Q: What does ML-r2SCAN give for orthorhombic KAg3O2 in Ibam, No. 72?
A: The total (electronic + ionic) dielectric constant is 8.3.

Task: estimate the ML-r2SCAN result for KP3O8 in P21/m.
Answer: total (electronic + ionic) dielectric constant 5.52

Task: estimate the ML-HSE06+D3 result for rhombohedral AsTeCl in R3m, No. 160.
Answer: total (electronic + ionic) dielectric constant 37.3

Q: What does ML-r2SCAN give for Mn3SiSe2S2 in Aem2?
A: The total (electronic + ionic) dielectric constant is 9.7.

Q: What does ML-r²SCAN and r²SCAN+rVV10 give for Mg2Be6Zn3Se9S2 in C222?
A: The total (electronic + ionic) dielectric constant is 8.0.

Task: estimate the ML-r2SCAN result for monoclinic Ba6U6Bi2MoO30 in Pm, No. 6.
Answer: total (electronic + ionic) dielectric constant 20.9

Task: estimate the ML-r²SCAN and HSE06 result for tetragonal Ba5Gd8Zn4O21 in I4/m, No. 87.
Answer: total (electronic + ionic) dielectric constant 21.3

Task: estimate the ML-r2SCAN result for rhombohedral Mg3SO6 in R3, No. 146.
Answer: total (electronic + ionic) dielectric constant 9.2